A machine-learned model estimated all of the following values to approximate the stated functional; they are not calculations or measurements. Some random noise has been added.

The cluster binding energy (isolated neutral vacancy and dopants minus the neutral cluster) obtained with estimated DFT-HSE06 for a single BTeV defect in Si-I is about 3.6 eV.
We consider the boron-palladium pair (B_Si–Pd_i) in zinc-blende Si0.5Ge0.5 (ordered arrangement of the alloy atoms), for which the estimated DFT-HSE06 pair binding energy (positive if bound) for neutral defects is 0.9 eV.
We consider Mg(0001) on V-terminated V3Si(001) with 6.4 B atoms per square nanometre between them (remark: this method has passed no lab check, and failed one on pairs that react), for which the estimated r2SCAN+rVV10 work of separation (relaxed separated slabs minus the joined interface, per unit area, with the impurity on its preferred side) is 2.2 J/m^2.
Method: estimated DFT-HSE06; property: binding energy Eb for neutral defects (positive means attraction); structure: a pair made of Bi incorporated on the P sublattice and Si incorporated on the P sublattice (BiP–SiP) in ZB InP; value: 0.2 eV.
[estimated DFT-r2SCAN] The segregation energy (final minus initial energy as the dopant leaves the semiconductor interior for the best interface site) for an interface between Hf2Si and SiGe(001) containing B substituting for Si (remark: an idealized interface) is -0.9 eV.
Note on a nearest-neighbor P$_{Te}$–Mo$_{i}$ pair in ZnTe (F$\bar{4}$3m): binding energy (positive if they attract) (between neutral defects) with estimated DFT-HSE06 is 1.88 eV.
Using estimated r2SCAN+rVV10, we find that the separation energy per unit area (after relaxation, impurity kept on the side that minimizes the energy) for the Ga(010)/BeO(11-20) junction incorporating an amount of C equivalent to 0.62 ML (remark: this method failed a lab check: a work of adhesion's change between two substrates) is 0.2 J/m^2.
Question: For Mg occupying one Si site where Er3Si5 (AlB2 type with ordered vacancies) meets Si(110) (remark: an idealized interface), what is the interfacial dopant segregation energy in estimated DFT-r2SCAN? Answer: -3.1 eV.
For the dopant segregation energy of the Sb-on-Si substitution sitting between the CoSi film and the Si(111) surface (remark: an idealized interface), estimated DFT-r2SCAN yields -0.8 eV.
Within estimated DFT-r2SCAN, the segregation energy for an extra O atom between lattice sites sitting between the NiGe film and the Si(110) surface (remark: an idealized interface) comes to -0.42 eV.
Estimated DFT-r2SCAN puts the best-site segregation energy (interface minus semiconductor interior) for the Sn/Si(111) heterointerface hosting one Sc atom in an interstitial position (remark: an idealized interface) at about -1.9 eV.
The table lists the estimated DFT-r2SCAN energy of segregation (dopant at the optimal interface site minus dopant in the semiconductor) for the Ag/Ge(110) interface with a single Cl interstitial (remark: an idealized interface) as -1.40 eV.
Question: For Sr on Ge's site next to interstitial Mn in diamond-cubic Ge (Fd-3m), what is the binding energy (positive if they attract) (between neutral defects) in estimated DFT-HSE06? Answer: 2.1 eV.
[estimated DFT-r2SCAN] The interfacial segregation energy (energy at the preferred interface site, taking the semiconductor interior as zero) for Zn on the Si sublattice at the interface between LaSn3 and Si(110) (remark: an idealized interface) is -2.5 eV.
The estimated DFT-r2SCAN work of separation after relaxation for Pb(111) on MgO(110) with F impurities at 1.3e15 cm⁻² trapped beneath the film (remark: not checked against measurements) is 2.4 J/m^2.
The relaxed work of separation (impurity left on the energetically preferred surface) for the Ag(001)/tetragonal zirconia-structured ZrO2(101) stack with 1.0e15 C atoms per square centimetre between the layers (remark: not checked against measurements), according to estimated DFT-r2SCAN, is 0.42 J/m^2.
For substitutional Sn at the ErSi (CrB type)/SiGe(001) interface (remark: an idealized interface), we find the estimated DFT-r2SCAN energy of segregation (dopant at the optimal interface site minus dopant in the semiconductor) to be -0.20 eV.
